Estimates, from a fitted model

Each compound, then its ML-estimated elastic constant c11 [gigapascals]
Ca₃ZrCl₃F₇: 108
YbCo₂O₂N: 298
Ta₀.₇₆W₀.₂₄: 315
CsO₃Sb: 107
Lu₆ZrMo₂O₁₇: 237
Fe₂.₉₂₅Ca₀.₀₂₄₃Ba₀.₀₅₆₇Mg₀.₀₆₉Al₁.₉Si₃O₁₂: 300
S₁₁Si₂Tb₂Ti₂: 87
Ru₀.₇₅Nd₀.₂₅O₁.₉: 297
Ho₃Fe₅O₁₂: 263
Cu1.8Co0.2O: 132
MnHf₂Ni₃: 225
PrGdSbAs: 122
Si₀.₇₁Fe₀.₂₉: 319
SnAg: 89
Ba0.92Sr0.08: 15.5
Ta0.83W0.17: 304
GaCu₃: 154
LaNi₂Cl₂C: 101
cubic Cd₂Ge (Fm3̄m): 90
Ce₀.₉Tm₀.₁: 29.6
Cs₂AgHg₃BiCl₁₂: 31.9
CdAgF3: 120
cubic LiN (Fm3̄m): 106
LaSb12Ir4: 190